Surrogate-model predictions

According to ML-estimated r2SCAN+rVV10, the hexagonal Be(10-11)/AlB2-type ThNi$_2$(10-11) interface has an ideal work of separation of 3.2 J/m2. According to ML-estimated r2SCAN+rVV10, the orthorhombic SrCaSi(001)/cubic NaBr(100) interface has an ideal work of separation of 0.5 J/m2. At the ML-estimated r2SCAN+rVV10 level, Fm-3m NaF(100) on F-43m NdPdBi(100) shows an ideal work of separation of 0.46 J/m2. At the ML-estimated r2SCAN+rVV10 level, C2/m MgV2O6(10-1) on Fm-3m TbN(100) shows an ideal work of separation of 1.51 J/m2.